Neural-network predictions for possibly hypothetical materials (not calculations)

PbTe (100)/SiO₂ (001) [P4₁2₁2] interface; ML-r2SCAN+rVV10 with HSE06 band edges; CBO (film − the substrate): -3.33 eV
HfO₂ (011) [Pbca]/SrGd₂O₄ (001) interface, lattice match 2; ML-r2SCAN+rVV10 with HSE06 band edges (remark: 4f levels left out); CBO (film − the substrate): 0.30 eV
NaAlF₄ (010)/hexagonal Si₃N₄ (101̄0) interface; ML-r2SCAN+rVV10 with HSE06 band edges; CBO (film − the substrate): -0.69 eV
I4/mmm Bi2O2Te(101) on P4mm BaTiO3(100); ML-r2SCAN+rVV10 with HSE06 band edges; CBO (film − the substrate): -0.70 eV
SrHCl (001)/KN₃ (001) interface; ML-r2SCAN+rVV10 with HSE06 band edges; CBO (film − the substrate): -0.39 eV
MgAl₂O₄ (111)/AlGaAs₂ (001) [zincblende (100)] interface; ML-r2SCAN+rVV10 with HSE06 band edges; CBO (film − the substrate): 2.53 eV
P2/c MgWO4(010) on Pn-3m Cu2O(111); ML-r2SCAN+rVV10 with HSE06 band edges; CBO (film − the substrate): -0.12 eV
Mg₃BN₃ (101̄0)/SrCl₂ (111) interface; ML-r2SCAN+rVV10 with HSE06 band edges; CBO (film − the substrate): -1.12 eV
CuInO₂ (011̄2)/BaMgF₄ (010) interface, lattice match 2; ML-r2SCAN+rVV10 with HSE06 band edges; CBO (film − the substrate): -2.85 eV
cubic CdSe (110)/Ge (110) interface; ML-r2SCAN+rVV10 with HSE06 band edges; CBO (film − the substrate): -0.84 eV
BaAu₂O₄ (112)/RuGa₂ (010) interface; ML-r2SCAN+rVV10 with HSE06 band edges; CBO (film − the substrate): 0.43 eV
RuSi (110)/tetragonal GeO₂ (110) interface; ML-r2SCAN+rVV10 with HSE06 band edges; CBO (film − the substrate): -0.02 eV